{"formula": "Mg7V2Zn21FeSe32", "sg": "P-1, #2", "case": "(001)-oriented surface, from the bulk band edges", "xc": "ML-HSE", "ionization potential [eV]": 5.95}
{"formula": "Cu4TiP8", "sg": "I41/a, #88", "case": "(213)-oriented surface, from the bulk band edges", "xc": "ML-r²SCAN", "ionization potential [eV]": 5.23}
{"formula": "AgIn2AsS2", "sg": "I-4m2, #119", "case": "(116)-oriented surface, from the bulk band edges", "xc": "ML-HSE", "ionization potential [eV]": 5.73}
{"formula": "Si6Ge5", "sg": "R-3c, #167", "case": "(10-11)-oriented surface, from the bulk band edges", "xc": "ML-HSE", "ionization potential [eV]": 4.93}
{"formula": "SrGeTeO6", "sg": "P312, #149", "case": "(11-20)-oriented surface, from the bulk band edges", "xc": "ML-r²SCAN", "ionization potential [eV]": 8.13}
{"formula": "La2Zr2O7", "sg": "Cmc21", "case": "(010) surface, from the bulk band edges", "xc": "ML-HSE", "ionization potential [eV]": 7.37}
{"formula": "MgCuScTe3", "sg": "Cmcm, #63", "case": "(130)-oriented surface, from the bulk band edges", "xc": "ML-HSE", "ionization potential [eV]": 4.73}
{"formula": "Bi2O2Se", "sg": "I4/mmm, #139", "case": "(112)-oriented surface, from the bulk band edges", "xc": "ML-r²SCAN", "ionization potential [eV]": 4.83}
{"formula": "BaPbO3", "sg": "P212121, #19", "case": "(011)-oriented surface, from the bulk band edges", "xc": "ML-r²SCAN+U", "ionization potential [eV]": 5.19}
{"formula": "NbTeO5", "sg": "P1, #1", "case": "(322)-oriented surface, from the bulk band edges", "xc": "ML-HSE", "ionization potential [eV]": 8.35}
{"formula": "AgSiP3", "sg": "C2/m, #12", "case": "(111)-oriented surface, from the bulk band edges", "xc": "ML-HSE", "ionization potential [eV]": 5.15}
{"formula": "Sr2As2O7", "sg": "P-1", "case": "(001) surface, from the bulk band edges", "xc": "ML-r²SCAN", "ionization potential [eV]": 6.87}